Estimated by a model fitted to DFT

surrogate r²SCAN+rVV10 run on P63/mmc Hf(0001) on Pm-3m FeCo(110) finished: interface separation energy = 4.75 J m-2
surrogate r²SCAN+rVV10 run on hexagonal Cr2AlC (0001)/hexagonal Li3P (10-10) junction (remark: this method failed a lab check: work of separation) finished: interface separation energy = 2 J m-2
surrogate r²SCAN+rVV10 run on trigonal IrGe4 (0001)/cubic HoTl (111) junction finished: interface separation energy = 2.62 J m-2
surrogate r²SCAN+rVV10 run on bcc Ra (100)/rock-salt KF (100) junction (remark: this method failed a lab check: work of separation) finished: interface separation energy = 0.26 J m-2
surrogate r²SCAN+rVV10 run on cubic MgAu (110)/trigonal Ni2In3 (10-10) junction finished: interface separation energy = 2.11 J m-2
surrogate r²SCAN+rVV10 run on P4/mcc TaTe4(110) on Pm-3m TaIr3(110) finished: interface separation energy = 2.3 J m-2
surrogate r²SCAN+rVV10 run on Ca-ended CaZrO3 (010)/Au (111) interface (remark: this method failed a lab check: a work of adhesion's change between two substrates) finished: work of interfacial separation per unit area = 0.96 J m-2
surrogate r²SCAN+rVV10 run on fcc Au (110)/cubic CsPbCl3 (100) junction (remark: this method failed a lab check: work of separation) finished: interface separation energy = 0.69 J m-2
surrogate r²SCAN+rVV10 run on cubic ZrRu (100)/hexagonal Nd (0001) junction finished: interface separation energy = 3.68 J m-2
surrogate r²SCAN+rVV10 run on Pnma TiB(001) on Fm-3m NdTe(100) finished: interface separation energy = 2.13 J m-2
surrogate r²SCAN+rVV10 run on tetragonal SrGa4 (101)/tetragonal MnO2 (100) junction (remark: this method failed a lab check: work of separation) finished: interface separation energy = 2.08 J m-2
surrogate r²SCAN+rVV10 run on trigonal Tm2O2S (0001)/tetragonal ZrO2 (101) junction finished: interface separation energy = 2.57 J m-2
surrogate r²SCAN+rVV10 run on Mg(0001) on BaSO4(100) (baryte structure) (remark: this method failed a lab check: a work of adhesion's change between two substrates) finished: work of interfacial separation per unit area = 0.64 J m-2
surrogate r²SCAN+rVV10 run on hexagonal Nb2AlC (0001)/tetragonal TiAl3 (001) junction finished: interface separation energy = 4.62 J m-2
surrogate r²SCAN+rVV10 run on cubic KCl (110)/cubic MgRh2O4 (110) junction finished: interface separation energy = 1.03 J m-2
surrogate r²SCAN+rVV10 run on orthorhombic RuB2 (110)/face-centered cubic Ni (100) junction finished: interface separation energy = 4.46 J m-2